| Formula | Functional | Remark | Result |
|---|---|---|---|
| two-layer TaSn<sub>2</sub>Se<sub>2</sub> | ML-r²SCAN+rVV10 | this method failed a lab check | work of separation 0.39 J/m² |
| amorphous Si39Bi19Se42 | ML-r²SCAN | a learned potential made the glass | static dielectric constant 12 |
| ZnO(0001)/GdB<sub>2</sub> interface | ML-r²SCAN with HSE06 band edges | this method failed a lab check; 4f levels left out | electron barrier -0.5 eV |
| SiO<sub>2</sub>(101) [I-42d] with a fcc Cu(100) overlayer | ML-r²SCAN+rVV10 with HSE06 band edges | this method failed a lab check | electron barrier 3.3 eV |